ScCuOSe (space group P4/nmm, no. 129)
functional: ML-HSE06
optical permittivity ε_opt: 7.39

BaO3 (space group Aea2, no. 41)
functional: ML-r²SCAN
optical permittivity ε_opt: 2.94